{"formula": "SrFe2F8", "sg": "C2", "xc": "ML-r2SCAN+U and HSE06", "highest longitudinal-optic (LO) polar mode frequency [cm-1]": 646}
{"formula": "Er4YAl15", "sg": "R-3m", "xc": "ML-r2SCAN", "spectral reflectance R(λ) at 550 nm [%]": 61.4}
{"formula": "Ir2FeAu6", "sg": "C2/m", "xc": "ML-r2SCAN", "spectral reflectance R(λ) at 450 nm [%]": 59.2}
{"formula": "ZrGeO3", "sg": "R-3", "xc": "ML-r2SCAN+rVV10", "highest zone-center longitudinal optical phonon frequency [cm-1]": 720}
{"formula": "Bi(0001)/NbB(111) interface", "xc": "ML-r2SCAN+rVV10", "remark": "this method failed a lab check", "Young's contact angle [degrees]": 0}
{"formula": "Ca8As3IrO19", "sg": "P-4m2", "xc": "ML-r2SCAN+U", "saturation magnetization [T]": 0.015}
{"formula": "Mg6NiGeO8", "sg": "P4/mmm", "xc": "ML-r2SCAN+U", "C13 [GPa]": 101}
{"formula": "Rb2K12Se7", "sg": "P-6", "case": "at T = 300 K", "xc": "ML-r2SCAN", "anharmonic phonon linewidth as a percentage of phonon frequency (weighted by heat capacity)": 4.18}
{"formula": "RbFe3(SO3)2F6", "sg": "P-3m1", "xc": "ML-r2SCAN+U and HSE06", "phonon contribution to the static permittivity": 5.0}
{"formula": "scheelite ZrGeO4(001) with a hexagonal WN(0001) overlayer", "xc": "ML-r2SCAN+rVV10", "shortest nearest-neighbour distance across the interface [Å]": 1.99}
{"formula": "MoNi2Zn", "sg": "P4/mmm", "xc": "ML-r2SCAN", "visible light transmittance of a 10 nm film [%]": 18.8}
{"formula": "CdZrO3", "sg": "Pna21", "xc": "ML-r2SCAN and HSE06", "refractive index n": 2.11}
{"formula": "C12H8AgN3O3Cr", "sg": "P-1", "xc": "ML-r2SCAN+rVV10", "C12 [GPa]": 12}
{"formula": "CuInSbO6", "sg": "P42nm", "xc": "ML-r2SCAN+U", "zero-point energy (ZPE) [meV per atom]": 67.9}
{"formula": "YTi2Pt2In3", "sg": "Amm2", "xc": "ML-r2SCAN", "CIE 1976 lightness": 79.8}
{"formula": "ZnGa2", "sg": "Fm-3m", "case": "neutral vacancy on the zinc sublattice (VZn), Zn-rich regime", "xc": "ML-r2SCAN", "formation energy of the unrelaxed defect [eV]": 0.55}